## Ba3Sb4Te2O8 (space group Cmcm)
ML-r2SCAN+rVV10 results
mean electron effective mass: 0.44 electron masses